Crystal & Method & Remark & Electron injection barrier [eV] \\
\hline
P4/mmm TiAlN2(001) [rock salt (100)] on R-3m NiBr2(0001) & ML-r2SCAN+rVV10 with HSE06 band edges & this method failed a lab check & 1.04 \\
hexagonal close-packed Os (10$\bar{1}$1)/MgAgAs-type HoAuSn (110) Schottky contact & ML-r2SCAN+rVV10 with HSE06 band edges & this method failed a lab check; 4f levels left out & 0.07 \\
hexagonal MoP (10$\bar{1}$0)/monoclinic Bi$_2$Se$_3$O$_{10}$ (100) Schottky contact & ML-r2SCAN+rVV10 with HSE06 band edges & this method failed a lab check & 1.39 \\
hexagonal MoN (10$\bar{1}$1)/trigonal Rb$_2$PtC$_2$ (10$\bar{1}$0) Schottky contact & ML-r2SCAN+rVV10 with HSE06 band edges & this method failed a lab check & 0.56 \\
cubic Laves phase NdMg$_2$ (100)/cubic CdS (110) Schottky contact & ML-r2SCAN+rVV10 with HSE06 band edges & this method failed a lab check; 4f levels left out & -0.04 \\
Pm-3m Ti3AlN(100) on R-3m GaGeTe(0001) & ML-r2SCAN+rVV10 with HSE06 band edges & this method failed a lab check & 0.41 \\
D03 Fe$_3$Si (111)/M-GdNbO$_4$ (010) Schottky contact & ML-r2SCAN+rVV10 with HSE06 band edges & this method failed a lab check; 4f levels left out & 0.73 \\
orthorhombic AuSn$_4$ (001)/wurtz-stannite AgCd$_2$GaS$_4$ (100) Schottky contact & ML-r2SCAN+rVV10 with HSE06 band edges & this method failed a lab check & 0.69 \\